Crystal & Space group & Theory & Mean electron effective mass [electron masses] \\
\hline
MnH2F6 & C2/c & ML-r2SCAN+U+rVV10 & 9 \\